# Values estimated by a neural network (not first-principles results)

Y₄ScGa₃Se₁₂ [Cm] was studied in ML-r²SCAN and r²SCAN+rVV10, where its electronic permittivity equals 6.87.
monolayer MoSSe (S side down) on TiN(100) was studied in ML-r²SCAN+rVV10, where its unrelaxed work of separation equals 0.82 J/m².
Within ML-r²SCAN, a Sn contact on ZnO(0001̄) is found to have an interface energy of 0.68 J/m².
AgCoO₂(0001) grown on NiO(100) was studied in ML-r²SCAN+rVV10 with HSE06 band edges, where its valence offset (film less substrate) equals 1.25 eV.
amorphous Si69La31 oxide was studied in ML-r²SCAN (remark: a learned potential made the glass), where its static dielectric constant equals 9.5.
the (1 1 0) Cu₂NbGa surface [Fm3̄m] was studied in ML-RPBE, where its adsorption energy of H by RPBE equals -0.61 eV.
A silicon-on-magnesium antisite (Si_{Mg}) in Mg₂Si₃O₈ [C2/m] (growth conditions giving the lowest defect formation energy) was studied in ML-r²SCAN with HSE06 band edges (remark: further charges may be stable), where its formation energy with Fermi level in mid gap equals 1.98 eV.
FePaO4 [C2/m] was studied in ML-HSEsol, where its predicted band gap equals 3.35 eV.